Note: every value here is a machine-learned estimate of the named method's result; none was calculated or measured. Some random noise has been added.

The entry for one Hf atom in an interstitial position adjacent to the P_Si substitutional defect in SiGe, ordered as zinc blende (the real alloy is random) records the ML-HSE06 pair binding strength (energy by which the neutral pair lies below its separate neutral constituents) as 0.8 eV.
Q: What is the ML-r2SCAN+rVV10 work of adhesion (energy per area to part the interface into relaxed surfaces, leaving the impurity where the energy is lower) for La(001)/YF3(010) (β-YF3 structure) with 8.4e14 atoms/cm² of H between film and substrate (remark: this method failed a lab check: a work of adhesion's change between two substrates)? A: 0.6 J/m².
With ML-HSE06, the overall binding energy for a monovacancy with one In and three Sb substituted in its first shell in Si (remark: all defects neutral) is 6.69 eV.
If you need the relaxed interfacial work of separation for the Ag(001)/Fe2P-type Pd2Si(11-21) interface after the addition of an amount of O equivalent to 1 ML (remark: this method has passed no lab check, and failed one on pairs that react), ML-r2SCAN+rVV10 gives 1.85 J/m2.
Going by ML-HSE06, the pair binding energy (neutral charge states, negative if unbound) for Sb substituting for S paired with an extra Au atom on the monolayer at nearest-neighbour distance in monolayer WS2 should be 0.93 eV.
The ML-r2SCAN+rVV10 number for the film-substrate work of separation (including relaxation, with the impurity remaining on the surface where it is more stable) of MoB2(10-14) (rhombohedral MoB2 structure) coated with Ir(111), with 2.9 atoms/nm² of F at the boundary (remark: this method has passed no lab check, and failed one on pairs that react) is 2.4 J/m2.
With ML-r2SCAN, the minimum segregation energy (interface minus semiconductor interior, at the most favourable site) for interstitial Co at the interface of Si(111) with an overlayer of ScRu (remark: an idealized interface) is -1.9 eV.
Using ML-HSE06, we find that the binding energy (separated minus paired, all defects neutral) for interstitial F directly beside the B-on-Al substitution in θ-Al2O3 is about 1.00 eV.
For a complex of an extra Nb atom between lattice sites and Au at a site normally held by Ge at nearest-neighbour separation in SiGe, ordered as zinc blende (the real alloy is random) (remark: all defects neutral), we find the ML-HSE06 pair binding energy to be 1.5 eV.
For a system consisting of the Sn2V cluster in germanium (remark: all defects neutral), the ML-HSE06 total cluster binding energy is 1.2 eV.
For a single N atom replacing S adjacent to Sb occupying one S site in monolayer WS2, we find the ML-HSE06 pair binding strength (energy by which the neutral pair lies below its separate neutral constituents) to be 1.1 eV.
In the case of C occupying one Si site at the Mo/SiGe(110) interface (remark: an idealized interface), the segregation energy (dopant energy at the best interface site minus that inside the semiconductor) from ML-r2SCAN is -0.89 eV.
Turning to a single Fe interstitial placed at the LaSi2 (ThSi2 type)-on-Ge(001) interface (remark: an idealized interface), the ML-r2SCAN minimum segregation energy (interface minus semiconductor interior, at the most favourable site) amounts to -2.54 eV.
The entry for an interface holding B at a dose of 1.0e15 cm^-2 between Ag(001) and fluorite-type CaF2(111) (remark: not checked against measurements) records the ML-r2SCAN relaxed work of adhesion as 0.20 J/m2.
For a system consisting of Sr(111) on anti-CdI2-type Ta2C(01-11) with 3/4 ML of N where the two meet (remark: not checked against measurements), the ML-r2SCAN separation energy per unit area (after relaxation, impurity kept on the side that minimizes the energy) is about 1.9 J/m².
The binding energy (drop in energy from two distant neutral defects to one neutral pair) that ML-HSE06 assigns to one Ga atom in place of a host Sr atom and a single Al interstitial side by side in SrTiO3 (I4/mcm) is 4.0 eV.
Here the interfacial work of separation for the interface between Ni(111) and β-silicon nitride-type Si3N4(0001) containing O at a dose of 8.0e14 cm^-2 (remark: this method failed its lab check) is given by ML-r2SCAN+rVV10 as about 1.98 J/m2.
In the case of the Sn(100)/Hf-ended aluminium diboride-type HfB2(0001) stack with C at a coverage of 0.60 ML between the layers (remark: not checked against measurements), the relaxed separation energy per unit area from ML-r2SCAN is 2.4 J/m².
